Machine-learning estimates, not calculations

{"formula": "zinc-blende GaAs", "sg": "F-43m", "case": "first-neighbour pair formed by Ga on the As sublattice and the F interstitial", "xc": "ML-estimated HSE06", "remark": "shallow levels aren't counted", "ε(0/-1) above the valence band maximum [eV]": 0.39}
{"formula": "monoclinic HfO2", "case": "silver atom occupying a hafnium site next to a nitrogen interstitial", "xc": "ML-estimated HSE06", "remark": "shallow levels aren't counted", "+1/0 charge-state transition energy above the VBM [eV]": 1.11}
{"formula": "Hf0.5Zr0.5O2 in hafnia's polar orthorhombic form, with Hf and Zr in alternate (001) planes", "case": "vacant O site directly beside substitutional Cd on the Zr site", "xc": "ML-HSE06", "remark": "shallow levels aren't counted", "transition level above valence band (-2/-4) [eV]": 5.33}
{"formula": "bixbyite In2O3", "case": "C-on-O substitution paired with a single Cr interstitial at nearest-neighbour distance", "xc": "ML-predicted HSE06", "remark": "shallow levels aren't counted", "location of ε(+6/+5) above the valence band edge [eV]": 1.19}
{"formula": "bulk hexagonal BN", "case": "Si-on-N substitution paired with N on the B sublattice at nearest-neighbour distance", "xc": "surrogate HSE06", "remark": "shallow levels aren't counted", "ε(+3/+2) referenced to the valence band edge [eV]": 0.01}
{"formula": "monoclinic ZrO2", "sg": "P21/c", "case": "Ba on Zr's site next to interstitial N", "xc": "surrogate HSE06", "remark": "shallow levels aren't counted", "0/-1 level, VBM-referenced [eV]": 2.36}
{"formula": "argutite (GeO2)", "case": "P at a site normally held by O as a nearest neighbour of Be at a site normally held by Ge", "xc": "estimated HSE06", "remark": "shallow levels aren't counted", "(+6/+5) level measured from the valence band maximum [eV]": 0.04}
{"formula": "zinc-blende GaP", "sg": "F-43m", "case": "Li_Ga-Cl_i pair", "xc": "ML-HSE06", "remark": "shallow levels aren't counted", "-2/-3 ionization level above the VBM [eV]": 2.05}